{"formula": "La₂Y₆Te₇Se₂S₂", "sg": "Cm, No. 8", "xc": "ML-r2SCAN+rVV10", "avg. Im ε_inter for λ from 800 to 2500 nm": 4.0}
{"formula": "La₅Te₄S", "sg": "I4/mmm, No. 139", "xc": "ML-r2SCAN+rVV10", "avg. Im ε_inter for λ from 800 to 2500 nm": 12.1}
{"formula": "Ba9Sr3Al32N4", "sg": "P21/c", "xc": "ML-r2SCAN", "avg. Im ε_inter for λ from 800 to 2500 nm": 33.1}
{"formula": "La3Rh4Mg4", "sg": "Immm", "xc": "ML-r2SCAN", "avg. Im ε_inter for λ from 800 to 2500 nm": 40.4}